All results below come from a machine-learned surrogate that estimates what the named method would give; none is a calculation or measurement. Some random noise has been added.

The ML-predicted HSE06 number for the association energy (energy released on pairing, with all species neutral) of Ge (Fd-3m) containing the N_i defect and an extra B atom between lattice sites as nearest neighbours is about 3.29 eV.
When a single B2V defect in Si after capturing interstitial H is treated with ML-predicted HSE06, the interstitial trapping energy (energy before capture minus energy after, neutral charge states throughout) is 3.1 eV.
The ML-predicted HSE06 prediction for the pair binding energy (neutral charge states, negative if unbound) of Sr occupying one Ge site in the first coordination shell of one Sr atom in place of a host Ge atom in germanium is 2.03 eV.
Method: ML-predicted HSE06; property: pair binding energy (energy of the isolated neutral defects minus that of the neutral pair); structure: the nearest-neighbour configuration of Na at a site normally held by Ge and one vanadium atom in place of a host Si atom in SiGe, ordered as zinc blende (the real alloy is random); value: about 2.77 eV.
Result for the first-neighbour pair formed by Ru at a site normally held by Ge and one Se atom in place of a host Ge atom in germanium, ML-predicted HSE06 level, binding energy (separated minus paired, all defects neutral): 1.70 eV.
Within the ML-predicted HSE06 approximation, the neutral-state binding energy for one vanadium atom in an interstitial position and Sb on the Ge sublattice in adjacent positions in the Ge (Fd-3m) lattice takes the value 0.7 eV.
ML-predicted HSE06 predicts the pair binding strength (energy by which the neutral pair lies below its separate neutral constituents) for one Cu atom in an interstitial position and the Fe_i defect side by side in SiGe, ordered as zinc blende (the real alloy is random) to be 0.64 eV.
According to ML-predicted HSE06, the incremental interstitial binding energy for the Pd interstitial trapped by the S3V complex in Ge (remark: all defects neutral) equals 1.32 eV.
In the ML-predicted HSE06 description of an interstitial Ag atom with Ge on a host lattice site as its nearest neighbour in silicon, the pair binding energy (neutral charge states, negative if unbound) is about 0.1 eV.
For the pair binding energy (energy of the isolated neutral defects minus that of the neutral pair) for the nearest-neighbour configuration of substitutional Ag on the Si site and substitutional Y in Si (Fd-3m), the ML-predicted HSE06 value is 2.11 eV.
The ML-predicted HSE06 incremental binding energy (separate cluster and interstitial minus the combined complex, all neutral) for the F_i defect trapped by the vacancy-dopant cluster Sb4V in germanium is about 0.8 eV.
Estimated pair stabilization energy (energy saved by combining two neutral defects into a neutral complex) for a complex of interstitial Mn and substitutional W on the Ge site at nearest-neighbour separation in Ge (Fd-3m) (ML-predicted HSE06): 2.3 eV.
